Rough figures, taken from calculations and perturbed at random.

Going by approximate r2SCAN+rVV10, the work of separation for CrSi2 (10-10)/CuInTe2 (110) should be about 1.7 J/m².
For P in place of Ge or Si at the interface of Si0.5Ge0.5 on Ge(001) (0.78×10¹⁴ per cm²) (remark: the alloy is an ordered stand-in), the E_seg (relative to bulk Si0.5Ge0.5) expected from approximate r²SCAN is 0.08 eV.
The acceptor level (0/-) above E_v that approximate HSE06 assigns to the La_Zr-Y_Zr complex in zircon-type ZrSiO4 is 0.5 eV.
If approximate HSE06 is used for the Lu_Hf-Sc_Hf complex in monoclinic HfO2, the resulting metastable acceptor level (0/-) above E_v is 0.9 eV.
In approximate HSE06, the relative energy when substituting for Si in the bulk-like region of Si (main interface site = 0) associated with substitutional Te on Ge or Si sites at the Si0.75Ge0.25/Si(001) interface (sheet concentration of 1.69×10¹⁴ atoms/cm²) (remark: the alloy is an ordered stand-in) is about -0.05 eV.
The maximum E_saddle among steps that move the dopant for Cl migration by the vacancy mechanism in CdTe (F-43m, zinc-blende, on Te's site, paired with a vacancy of Te, charge +3) (remark: The guest and the vacancy have formal charges of one sign, so they may repel, and be kept together only by the definition; The lowest form's or the saddle's largest moves, in the smaller cell and then in HSE06, add up to over 0.8 Å, so HSE06's value is less sure), according to approximate HSE06, is about 0.74 eV.
The approximate r²SCAN data give the diffusivity activation energy E_A for Va_Ti-mediated Nb_Ti diffusion in hcp Ti as about 2.2 eV.
Modelling YP (100)/AgInTe2 (001) (remark: this method failed a lab check: work of separation) with approximate r2SCAN+rVV10, one finds that the work of separation is about 0.7 J/m².
The approximate HSE06 double acceptor level (-/2-) below E_c for the Al_Si-Va_O complex in tetragonal HfSiO4 (I4_1/amd) is about 0.77 eV.
